Cu2WO5 (Cmme), at 300 K | ML-DFT (r2SCAN) | isotopically pure κph 2.43 W/m·K